Estimates for ideal, clean interfaces

Task: estimate the ML-estimated r2SCAN+rVV10 result for C2 Ni5Ge3(110) on P63/mmc Mg(10-11).
Answer: work of separation 2.39 J/m²

Task: estimate the ML-estimated r2SCAN+rVV10 result for Pmmn Cu3Al(100) on P21/m ZrS3(001) (remark: this method failed a lab check: work of separation).
Answer: work of separation 0.83 J/m²

Task: estimate the ML-estimated r2SCAN+rVV10 result for P63/mcm Ta5N6(0001) on Pm-3m YB6(111).
Answer: work of separation 2.2 J/m²

Task: estimate the ML-estimated r2SCAN+rVV10 result for Fd-3m LuIr2(111) on F-43m InSb(110) (remark: this method failed a lab check: work of separation).
Answer: work of separation 2.12 J/m²

Task: estimate the ML-estimated r2SCAN+rVV10 result for tetragonal Ni₃P(100) grown on trigonal Mg₃Nb₆O₁₁(01-12) (remark: this method failed a lab check: work of separation).
Answer: work of separation 2.05 J/m²

Task: estimate the ML-estimated r2SCAN+rVV10 result for tetragonal Ta₂B(211) grown on cubic YZn(100).
Answer: work of separation 3.37 J/m²

Task: estimate the ML-estimated r2SCAN+rVV10 result for hexagonal Zr₅Al₃C(0001) grown on orthorhombic Co₂Si(101).
Answer: work of separation 4.56 J/m²

Q: What does ML-estimated r2SCAN+rVV10 give for F-43m CuI(100) on P63/mmc MgMoN2(10-12)?
A: The work of separation is 0.8 J/m².

Q: What does ML-estimated r2SCAN+rVV10 give for cubic TbZn(100) grown on cubic CsAu(110) (remark: this method failed a lab check: work of separation)?
A: The work of separation is 1.3 J/m².

Q: What does ML-estimated r2SCAN+rVV10 give for P6222 NbGe2(10-10) on Pm-3n V3Sb(110)?
A: The work of separation is 5.16 J/m².

Task: estimate the ML-estimated r2SCAN+rVV10 result for cubic Bi₁₂SiO₂₀(110) grown on rhombohedral BaSnF₆(01-12).
Answer: work of separation 0.51 J/m²

Q: What does ML-estimated r2SCAN+rVV10 give for P63mc InN(10-10) on Immm Na2PtO2(011)?
A: The work of separation is 0.9 J/m².

Task: estimate the ML-estimated r2SCAN+rVV10 result for Pb(001) deposited on α-MoB-structured MoB(110) (remark: this method has passed no lab check, and failed one on pairs that react).
Answer: work of separation 1.63 J/m²

Q: What does ML-estimated r2SCAN+rVV10 give for orthorhombic Cu₂SnTe₃(101) grown on rhombohedral TlBiS₂(0001) (remark: this method failed a lab check: work of separation)?
A: The work of separation is 0.33 J/m².

Q: What does ML-estimated r2SCAN+rVV10 give for cubic TmIn₃(100) grown on orthorhombic TiSi(210)?
A: The work of separation is 2.03 J/m².

Task: estimate the ML-estimated r2SCAN+rVV10 result for tetragonal Pt₂Si(112) grown on tetragonal AgAlSe₂(101) (remark: this method failed a lab check: work of separation).
Answer: work of separation 1.25 J/m²

Task: estimate the ML-estimated r2SCAN+rVV10 result for rhombohedral RbErS₂(10-14) grown on hexagonal SrAgP(10-10).
Answer: work of separation 0.7 J/m²

Task: estimate the ML-estimated r2SCAN+rVV10 result for monoclinic HfS₃(001) grown on tetragonal Ba₃SiO₅(001).
Answer: work of separation 0.44 J/m²

Task: estimate the ML-estimated r2SCAN+rVV10 result for Pm-3m CoAl(110) on Pm-3m PrCd(100).
Answer: work of separation 2.73 J/m²

Task: estimate the ML-estimated r2SCAN+rVV10 result for CuAu(101) deposited on X1 oxyorthosilicate-structured La₂SiO₅(100) (remark: this method failed a lab check: a work of adhesion's change between two substrates).
Answer: work of separation 0.92 J/m²

Task: estimate the ML-estimated r2SCAN+rVV10 result for monoclinic Nb₂Se(001) grown on HfO₂(110) (Pca2₁) (remark: this method failed a lab check: work of separation).
Answer: work of separation 1.34 J/m²

Task: estimate the ML-estimated r2SCAN+rVV10 result for orthorhombic LaRh(010) grown on cubic Ni(100).
Answer: work of separation 2.85 J/m²

Q: What does ML-estimated r2SCAN+rVV10 give for GaSe(0001) (P-6m2) grown on orthorhombic Y₃TaO₇(110)?
A: The work of separation is 0.44 J/m².

Q: What does ML-estimated r2SCAN+rVV10 give for hexagonal Ru₇B₃(0001) grown on cubic Bi₂Ir₂O₇(111)?
A: The work of separation is 3.35 J/m².

Q: What does ML-estimated r2SCAN+rVV10 give for orthorhombic K₂PtS₂(011) grown on orthorhombic CaSnO₃(010)?
A: The work of separation is 0.63 J/m².

Q: What does ML-estimated r2SCAN+rVV10 give for tetragonal Cr₅B₃(101) grown on hexagonal LaZn₅(10-10)?
A: The work of separation is 3.67 J/m².

Q: What does ML-estimated r2SCAN+rVV10 give for cubic InTe(110) grown on rhombohedral CuInO₂(01-12) (remark: this method failed a lab check: work of separation)?
A: The work of separation is 0.87 J/m².

Task: estimate the ML-estimated r2SCAN+rVV10 result for hexagonal VB₂(10-12) grown on tetragonal MgSiAs₂(001) (remark: this method failed a lab check: work of separation).
Answer: work of separation 2.94 J/m²

Task: estimate the ML-estimated r2SCAN+rVV10 result for tetragonal Cu₂CdSiTe₄(110) grown on rhombohedral RbErS₂(10-14).
Answer: work of separation 0.47 J/m²

Task: estimate the ML-estimated r2SCAN+rVV10 result for tetragonal HfO₂(100) grown on cubic Rb₂TeCl₆(100).
Answer: work of separation 0.31 J/m²

Q: What does ML-estimated r2SCAN+rVV10 give for cubic ErMg(100) grown on cubic Nb₃Ge(111)?
A: The work of separation is 3.04 J/m².

Q: What does ML-estimated r2SCAN+rVV10 give for trigonal Ba₅Nb₄O₁₅(0001) grown on rhombohedral InF₃(01-12)?
A: The work of separation is 0.5 J/m².